# Machine-learning estimates for possibly hypothetical materials (not first-principles results)

Within ML-r²SCAN with hybrid band edges, amorphous Y0.8Nb0.2O1.7 on 4H-SiC (remark: a learned potential made the glass; this method failed a lab check) is found to have a conduction band offset (CBO, Y₀.₈Nb₀.₂O₁.₇ minus 4H-SiC) of -0.17 eV.

Within ML-r²SCAN with hybrid band edges, the InAs–amorphous Sr₀.₅Ta₀.₅O₁.₀₇N₀.₄₆ interface (remark: a learned potential made the glass; this method failed a lab check) is found to have a conduction band offset (CBO, Sr₀.₅Ta₀.₅O₁.₀₇N₀.₄₆ minus InAs) of 2.89 eV.

the InGaAs₂–amorphous Al₂Sr₂O₅ interface was studied in ML-r²SCAN with hybrid band edges (remark: a learned potential made the glass; this method failed a lab check), where its conduction band offset (CBO, Al₂Sr₂O₅ minus InGaAs₂) equals 2.70 eV.

the GaN–amorphous Be₀.₉Sm₀.₁O₁.₀₅ interface was studied in ML-r²SCAN with hybrid band edges (remark: a learned potential made the glass; this method failed a lab check; 4f levels left out), where its conduction band offset (CBO, Be₀.₉Sm₀.₁O₁.₀₅ minus GaN) equals 2.68 eV.

the ML MoTe₂–amorphous Al₀.₆Si₀.₄O₁.₇ interface was studied in ML-r²SCAN with hybrid band edges (remark: a learned potential made the glass; this method failed a lab check), where its conduction band offset (CBO, Al₀.₆Si₀.₄O₁.₇ minus MoTe₂) equals 1.76 eV.

the GaN–amorphous Lu₀.₇Y₀.₃O₁.₅ interface was studied in ML-r²SCAN with hybrid band edges (remark: a learned potential made the glass; this method failed a lab check), where its conduction band offset (CBO, Lu₀.₇Y₀.₃O₁.₅ minus GaN) equals 1.31 eV.

Within ML-r²SCAN with hybrid band edges, amorphous Nb0.9Zr0.1O2.45 on monolayer MoSe2 (remark: a learned potential made the glass; this method failed a lab check) is found to have a conduction band offset (CBO, Nb₀.₉Zr₀.₁O₂.₄₅ minus MoSe₂) of -0.05 eV.

the Si–amorphous Ta₀.₆Al₀.₄O₁.₈N₀.₂ interface was studied in ML-r²SCAN with hybrid band edges (remark: a learned potential made the glass; this method failed a lab check), where its conduction band offset (CBO, Ta₀.₆Al₀.₄O₁.₈N₀.₂ minus Si) equals 0.66 eV.

amorphous Ge0.8Ta0.2O2.1 on GaN was studied in ML-r²SCAN with hybrid band edges (remark: a learned potential made the glass; this method failed a lab check), where its conduction band offset (CBO, Ge₀.₈Ta₀.₂O₂.₁ minus GaN) equals 1.26 eV.

Within ML-r²SCAN with hybrid band edges, the SiGe₃–amorphous Y₀.₇Zr₀.₃O₁.₆₅ interface (remark: a learned potential made the glass; this method failed a lab check) is found to have a conduction band offset (CBO, Y₀.₇Zr₀.₃O₁.₆₅ minus SiGe₃) of 2.22 eV.

Within ML-r²SCAN with hybrid band edges, the SiGe–amorphous Al₀.₅Er₀.₅O₁.₀₉N₀.₂₇ interface (remark: a learned potential made the glass; this method failed a lab check; 4f levels left out) is found to have a conduction band offset (CBO, Al₀.₅Er₀.₅O₁.₀₉N₀.₂₇ minus SiGe) of 1.90 eV.

Within ML-r²SCAN with hybrid band edges, the ML MoTe₂–amorphous Ti₀.₇Zr₀.₃O₁.₄₅N₀.₃₆ interface (remark: a learned potential made the glass; this method failed a lab check) is found to have a conduction band offset (CBO, Ti₀.₇Zr₀.₃O₁.₄₅N₀.₃₆ minus MoTe₂) of 0.11 eV.

amorphous LaTaO4 on Ge was studied in ML-r²SCAN with hybrid band edges (remark: a learned potential made the glass; this method failed a lab check), where its conduction band offset (CBO, LaTaO₄ minus Ge) equals 2.51 eV.

the ML WSe₂–amorphous Zr₀.₈Y₀.₂O₁.₉ interface was studied in ML-r²SCAN with hybrid band edges (remark: a learned potential made the glass; this method failed a lab check), where its conduction band offset (CBO, Zr₀.₈Y₀.₂O₁.₉ minus WSe₂) equals 1.45 eV.

Within ML-r²SCAN with hybrid band edges, the GaN–amorphous Y₀.₆Nb₀.₄O₁.₉ interface (remark: a learned potential made the glass; this method failed a lab check) is found to have a conduction band offset (CBO, Y₀.₆Nb₀.₄O₁.₉ minus GaN) of 1.15 eV.

the AlGaAs₂–amorphous La₀.₆Hf₀.₄O₁.₇ interface was studied in ML-r²SCAN with hybrid band edges (remark: a learned potential made the glass; this method failed a lab check), where its conduction band offset (CBO, La₀.₆Hf₀.₄O₁.₇ minus AlGaAs₂) equals 1.39 eV.

the Si–amorphous Si₀.₈In₀.₂O₁.₉ interface was studied in ML-r²SCAN with hybrid band edges (remark: a learned potential made the glass; this method failed a lab check), where its conduction band offset (CBO, Si₀.₈In₀.₂O₁.₉ minus Si) equals 1.29 eV.

amorphous Lu0.6Hf0.4O1.24N0.31 on 4H-SiC was studied in ML-r²SCAN with hybrid band edges (remark: a learned potential made the glass; this method failed a lab check), where its conduction band offset (CBO, Lu₀.₆Hf₀.₄O₁.₂₄N₀.₃₁ minus 4H-SiC) equals 0.16 eV.

the GaN–amorphous Pr₀.₈Zr₀.₂O₁.₃₇N₀.₁₅ interface was studied in ML-r²SCAN with hybrid band edges (remark: a learned potential made the glass; this method failed a lab check; 4f levels left out), where its conduction band offset (CBO, Pr₀.₈Zr₀.₂O₁.₃₇N₀.₁₅ minus GaN) equals 1.35 eV.

the GaN–amorphous Mg₀.₈Ca₀.₂O interface was studied in ML-r²SCAN with hybrid band edges (remark: a learned potential made the glass; this method failed a lab check), where its conduction band offset (CBO, Mg₀.₈Ca₀.₂O₁ minus GaN) equals 0.99 eV.

Within ML-r²SCAN with hybrid band edges, amorphous Ba0.7Si0.3O1.3 on GaN (remark: a learned potential made the glass; this method failed a lab check) is found to have a conduction band offset (CBO, Ba₀.₇Si₀.₃O₁.₃ minus GaN) of 1.71 eV.

Within ML-r²SCAN with hybrid band edges, the ML WSe₂–amorphous Y₀.₈Mg₀.₂O₁.₄ interface (remark: a learned potential made the glass; this method failed a lab check) is found to have a conduction band offset (CBO, Y₀.₈Mg₀.₂O₁.₄ minus WSe₂) of 2.71 eV.

Within ML-r²SCAN with hybrid band edges, the Ge–amorphous Y₀.₇Ta₀.₃O₁.₅₄Lu₀.₁₇ interface (remark: a learned potential made the glass; this method failed a lab check) is found to have a conduction band offset (CBO, Y₀.₇Ta₀.₃O₁.₅₄Lu₀.₁₇ minus Ge) of 2.49 eV.

Within ML-r²SCAN with hybrid band edges, the 4H-SiC–amorphous Zr₀.₆Ge₀.₄O₂ interface (remark: a learned potential made the glass; this method failed a lab check) is found to have a conduction band offset (CBO, Zr₀.₆Ge₀.₄O₂ minus 4H-SiC) of 0.62 eV.

amorphous Ti0.8Si0.2O2 on 4H-SiC was studied in ML-r²SCAN with hybrid band edges (remark: a learned potential made the glass; this method failed a lab check), where its conduction band offset (CBO, Ti₀.₈Si₀.₂O₂ minus 4H-SiC) equals -0.03 eV.

Within ML-r²SCAN with hybrid band edges, the ML WS₂–amorphous Sc₀.₆Ta₀.₄O₁.₆₃N₀.₁₈ interface (remark: a learned potential made the glass; this method failed a lab check) is found to have a conduction band offset (CBO, Sc₀.₆Ta₀.₄O₁.₆₃N₀.₁₈ minus WS₂) of 1.36 eV.

Within ML-r²SCAN with hybrid band edges, the Si–amorphous B₀.₅La₀.₅O₀.₉₁P₀.₃₉ interface (remark: a learned potential made the glass; this method failed a lab check) is found to have a conduction band offset (CBO, B₀.₅La₀.₅O₀.₉₁P₀.₃₉ minus Si) of 1.66 eV.

amorphous Pr0.7Sn0.3O1N0.43 on GaN was studied in ML-r²SCAN with hybrid band edges (remark: a learned potential made the glass; this method failed a lab check; 4f levels left out), where its conduction band offset (CBO, Pr₀.₇Sn₀.₃O₁N₀.₄₃ minus GaN) equals 0.21 eV.

the Ge–amorphous BScO₃ interface was studied in ML-r²SCAN with hybrid band edges (remark: a learned potential made the glass; this method failed a lab check), where its conduction band offset (CBO, BScO₃ minus Ge) equals 3.41 eV.

Within ML-r²SCAN with hybrid band edges, the GaN–amorphous Sc₀.₇La₀.₃O₁.₅ interface (remark: a learned potential made the glass; this method failed a lab check) is found to have a conduction band offset (CBO, Sc₀.₇La₀.₃O₁.₅ minus GaN) of 1.73 eV.

the GaN–amorphous Ge₀.₉Sc₀.₁O₁.₀₅ interface was studied in ML-r²SCAN with hybrid band edges (remark: a learned potential made the glass; this method failed a lab check), where its conduction band offset (CBO, Ge₀.₉Sc₀.₁O₁.₀₅ minus GaN) equals 0.98 eV.

Within ML-r²SCAN with hybrid band edges, the GaN–amorphous Ti₀.₉Ta₀.₁O₂.₀₅ interface (remark: a learned potential made the glass; this method failed a lab check) is found to have a conduction band offset (CBO, Ti₀.₉Ta₀.₁O₂.₀₅ minus GaN) of 0.66 eV.